Machine-learning estimates for real and hypothetical materials.

[an ML model of a dielectric-dependent hybrid with spin–orbit coupling] β-Al0.25In0.25Ga1.5O3/β-Al0.75In0.5Ga0.75O3 heterojunction on a (001) β-Al0.75Ga1.25O3 substrate (remark: this method failed a lab check): band offset CBM(β-Al0.75In0.5Ga0.75O3) − CBM(β-Al0.25In0.25Ga1.5O3) = 0.0 eV
[an ML model of a dielectric-dependent hybrid with spin–orbit coupling] CaHfO3/BiSc0.5Y0.5O3 heterojunction on a (001) BaZrO3 substrate (remark: this method failed a lab check): band offset CBM(BiY0.5Sc0.5O3) − CBM(CaHfO3) = -1.8 eV
[an ML model of a dielectric-dependent hybrid with spin–orbit coupling] β-Al1.25In0.25Ga0.5O3/β-In0.25Al0.75GaO3 heterojunction on a (−201) β-Al0.5Ga1.5O3 substrate (remark: this method failed a lab check): band offset CBM(β-Al0.75In0.25GaO3) − CBM(β-Al1.25In0.25Ga0.5O3) = -0.3 eV
[an ML model of a dielectric-dependent hybrid with spin–orbit coupling] YLuO3/KNbO3 heterojunction on a (001) YInO3 substrate (remark: this method failed a lab check): band offset CBM(KNbO3) − CBM(YLuO3) = -3.7 eV
[an ML model of a dielectric-dependent hybrid with spin–orbit coupling] AgNbO3/Ag0.5K0.5NbO3 heterojunction on a (001) SrTiO3 substrate (remark: this method failed a lab check): band offset CBM(K0.5Ag0.5NbO3) − CBM(AgNbO3) = 0.0 eV
[an ML model of a dielectric-dependent hybrid with spin–orbit coupling] PbSnO3/KTaO3 on NdScO3(001) (remark: this method failed a lab check): band offset CBM(KTaO3) − CBM(PbSnO3) = 0.0 eV
[an ML model of a dielectric-dependent hybrid with spin–orbit coupling] AgNbO3/PbTiO3 on CaZrO3(001) (remark: this method failed a lab check): band offset CBM(PbTiO3) − CBM(AgNbO3) = 0.4 eV
[an ML model of a dielectric-dependent hybrid with spin–orbit coupling] Sr0.5Ca0.5TiO3/K0.5Na0.5SbO3 on KTaO3(001) (remark: this method failed a lab check): band offset CBM(K0.5Na0.5SbO3) − CBM(Sr0.5Ca0.5TiO3) = -2.2 eV
[an ML model of a dielectric-dependent hybrid with spin–orbit coupling] Pb0.5Sr0.5SnO3/Ba0.5Pb0.5Zr0.5Ge0.5O3 heterojunction on a (001) SrZr0.5Ti0.5O3 substrate (remark: this method failed a lab check): band offset CBM(Ba0.5Pb0.5Zr0.5Ge0.5O3) − CBM(Sr0.5Pb0.5SnO3) = 1.2 eV
[an ML model of a dielectric-dependent hybrid with spin–orbit coupling] LaAl0.75Sc0.25O3/BaTi0.5Ge0.5O3 on NaNbO3(001) (remark: this method failed a lab check): band offset CBM(BaTi0.5Ge0.5O3) − CBM(LaAl0.75Sc0.25O3) = -1.5 eV
[an ML model of a dielectric-dependent hybrid with spin–orbit coupling] NaNb0.25Sb0.75O3/BiAl0.5Ga0.5O3 on PrScO3(001) (remark: this method failed a lab check): band offset CBM(BiAl0.5Ga0.5O3) − CBM(NaNb0.25Sb0.75O3) = 0.4 eV
[an ML model of a dielectric-dependent hybrid with spin–orbit coupling] Pb0.5Ca0.5HfO3/Na0.5K0.5TaO3 heterojunction on a (001) CaTiO3 substrate (remark: this method failed a lab check): band offset CBM(K0.5Na0.5TaO3) − CBM(Ca0.5Pb0.5HfO3) = -1.5 eV
[an ML model of a dielectric-dependent hybrid with spin–orbit coupling] K0.5Ag0.5Nb0.75Sb0.25O3/AgNbO3 heterojunction on a (001) PbSnO3 substrate (remark: this method failed a lab check): band offset CBM(AgNbO3) − CBM(K0.5Ag0.5Nb0.75Sb0.25O3) = -0.1 eV
[an ML model of a dielectric-dependent hybrid with spin–orbit coupling] Bi0.5La0.5ScO3/SrHfO3 heterojunction on a (001) BiAl0.25Sc0.75O3 substrate (remark: this method failed a lab check): band offset CBM(SrHfO3) − CBM(La0.5Bi0.5ScO3) = 1.3 eV
[an ML model of a dielectric-dependent hybrid with spin–orbit coupling] LaSc0.5Al0.5O3/AgSb0.25Nb0.75O3 heterojunction on a (001) PbSnO3 substrate (remark: this method failed a lab check): band offset CBM(AgNb0.75Sb0.25O3) − CBM(LaAl0.5Sc0.5O3) = -3.1 eV
[an ML model of a dielectric-dependent hybrid with spin–orbit coupling] Pb0.5Sr0.5TiO3/KNbO3 heterojunction on a (001) SrTiO3 substrate (remark: this method failed a lab check): band offset CBM(KNbO3) − CBM(Sr0.5Pb0.5TiO3) = -0.7 eV